ML-r2SCAN with HSE06's shift predicts that amorphous zinc tungsten germanium oxide (W/(Zn+W+Ge) = 0.22, Ge/(Zn+W+Ge) = 0.21) (remark: a learned potential made the glass; this method failed a lab check) has a predicted Tauc gap energy ET of 4.02 eV.
ML-r2SCAN with HSE06's shift gives amorphous P–Te–S (29 at.% P, 36 at.% Te and 35 at.% S) (remark: a learned potential made the glass; this method failed a lab check) a predicted Tauc gap energy ET of 0.98 eV.
ML-r2SCAN with HSE06's shift gives amorphous AlHfON (22.7 at.% Al, 19.3 at.% Hf, 28.4 at.% O and 29.6 at.% N) (remark: a learned potential made the glass; this method failed a lab check) a predicted Tauc gap energy ET of 3.69 eV.
ML-r2SCAN with HSE06's shift predicts that amorphous Ge–Te–Se (16 at.% Ge, 45 at.% Te and 39 at.% Se) (remark: a learned potential made the glass; this method failed a lab check) has a predicted Tauc gap energy ET of 0.92 eV.
ML-r2SCAN with HSE06's shift predicts that amorphous germanium titanium hafnium oxide (Ge0.61Ti0.2Hf0.19O2) (remark: a learned potential made the glass; this method failed a lab check) has a predicted Tauc gap energy ET of 4.67 eV.
ML-r2SCAN with HSE06's shift predicts that amorphous SiAlLaON (19.6 at.% Si, 11.7 at.% Al, 10.4 at.% La, 30.3 at.% O and 28 at.% N) (remark: a learned potential made the glass; this method failed a lab check) has a predicted Tauc gap energy ET of 4.44 eV.
ML-r2SCAN with HSE06's shift gives amorphous aluminum niobium tungsten oxide (Nb/(Al+Nb+W) = 0.16, W/(Al+Nb+W) = 0.03) (remark: a learned potential made the glass; this method failed a lab check) a predicted Tauc gap energy ET of 4.37 eV.
ML-r2SCAN with HSE06's shift predicts that amorphous LaSiON (28.3 at.% La, 14.6 at.% Si, 28.6 at.% O and 28.6 at.% N) (remark: a learned potential made the glass; this method failed a lab check) has a predicted Tauc gap energy ET of 3.34 eV.
ML-r2SCAN with HSE06's shift gives amorphous titanium niobium silicon oxide (Nb/(Ti+Nb+Si) = 0.18, Si/(Ti+Nb+Si) = 0.03) (remark: a learned potential made the glass; this method failed a lab check) a predicted Tauc gap energy ET of 4.04 eV.
ML-r2SCAN with HSE06's shift predicts that amorphous Si–As–Te–Se (20 at.% Si, 9 at.% As, 11 at.% Te and 60 at.% Se) (remark: a learned potential made the glass; this method failed a lab check) has a predicted Tauc gap energy ET of 1.65 eV.
ML-r2SCAN with HSE06's shift gives amorphous InHfLaON (19.6 at.% In, 9.8 at.% Hf, 9.8 at.% La, 54.7 at.% O and 6.1 at.% N) (remark: a learned potential made the glass; this method failed a lab check) a predicted Tauc gap energy ET of 3.09 eV.
ML-r2SCAN with HSE06's shift gives amorphous Sn–Ge–Te–Se (10 at.% Sn, 31 at.% Ge, 54 at.% Te and 5 at.% Se) (remark: a learned potential made the glass; this method failed a lab check) a predicted Tauc gap energy ET of 0.34 eV.
ML-r2SCAN with HSE06's shift gives amorphous MgBLaON (25 at.% Mg, 19 at.% B, 6 at.% La, 25 at.% O and 25 at.% N) (remark: a learned potential made the glass; this method failed a lab check) a predicted Tauc gap energy ET of 4.10 eV.
ML-r2SCAN with HSE06's shift gives amorphous aluminum strontium oxide (Sr/(Al+Sr) = 0.31) (remark: a learned potential made the glass; this method failed a lab check) a predicted Tauc gap energy ET of 5.25 eV.
ML-r2SCAN with HSE06's shift predicts that amorphous In–As–Te (61 at.% In, 31 at.% As and 8 at.% Te) (remark: a learned potential made the glass; this method failed a lab check) has a predicted Tauc gap energy ET of 0.38 eV.
ML-r2SCAN with HSE06's shift predicts that amorphous Ge–Si–Sb–Te (27 at.% Ge, 15 at.% Si, 17 at.% Sb and 41 at.% Te) (remark: a learned potential made the glass; this method failed a lab check) has a predicted Tauc gap energy ET of 0.55 eV.
ML-r2SCAN with HSE06's shift gives amorphous silicon niobium oxide (Nb/(Si+Nb) = 0.1) (remark: a learned potential made the glass; this method failed a lab check) a predicted Tauc gap energy ET of 5.30 eV.
ML-r2SCAN with HSE06's shift gives amorphous SbTe (atomic ratio Sb:Te = 70:30) (remark: a learned potential made the glass; this method failed a lab check) a predicted Tauc gap energy ET of 0.28 eV.
ML-r2SCAN with HSE06's shift gives amorphous Ag62Al24P14 oxynitride with 52% N (remark: a learned potential made the glass; this method failed a lab check) a predicted Tauc gap energy ET of 2.34 eV.
ML-r2SCAN with HSE06's shift gives amorphous Hf52Nb40Ti8 oxide (remark: a learned potential made the glass; this method failed a lab check) a predicted Tauc gap energy ET of 4.27 eV.
ML-r2SCAN with HSE06's shift gives amorphous Sc40Al31Hf29 oxide (remark: a learned potential made the glass; this method failed a lab check) a predicted Tauc gap energy ET of 5.59 eV.
ML-r2SCAN with HSE06's shift gives amorphous tantalum silicon hafnium oxide (Si/(Ta+Si+Hf) = 0.21, Hf/(Ta+Si+Hf) = 0.09) (remark: a learned potential made the glass; this method failed a lab check) a predicted Tauc gap energy ET of 4.85 eV.
ML-r2SCAN with HSE06's shift gives amorphous Ta61Ti24Bi15 oxide (remark: a learned potential made the glass; this method failed a lab check) a predicted Tauc gap energy ET of 4.22 eV.
ML-r2SCAN with HSE06's shift gives non-crystalline P31.7B2.2Si2.2O18.6N45.4 (remark: a learned potential made the glass; this method failed a lab check) a predicted Tauc gap energy ET of 4.94 eV.